Approximate values from a learned model for real and hypothetical materials (not first-principles results).

We ran ML-r²SCAN+U on Cu(NO3)2 (copper dinitrate) (I41/a) and found that its elastic constant (C66) is 12.9 GPa.